Approximate values: calculated results with some random noise added.

For the binding energy Eb (neutral pair from neutral constituents, positive = bound) for Ga on Hf's site next to La on Hf's site in HfZrO4 (Pc, an ordered alloy) (remark: the host may rearrange around Ga_Hf–La_Hf(0)), the approximate HSE06 value is 1.45 eV.
The short answer is that the approximate HSE06 binding energy Eb (neutral pair from neutral constituents, positive = bound) for a pair made of a sulfur-on-carbon substitution and interstitial carbon in 4H-SiC (P63mc) (remark: S_C–C_i(0) has rearranged away from the named sites) is about 2.74 eV.
The predicted binding energy Eb (neutral pair from neutral constituents, positive = bound) for interstitial F next to interstitial F in CaF2 (Fm-3m), using approximate HSE06, is about 0.43 eV.
Within the approximate HSE06 approximation, the binding energy Eb (neutral pair from neutral constituents, positive = bound) for a pair made of a carbon-on-oxygen substitution and a magnesium-on-hafnium substitution in o-HfO2 (Pca21) (remark: the host may rearrange around Mg_Hf(0)) takes the value 5.2 eV.
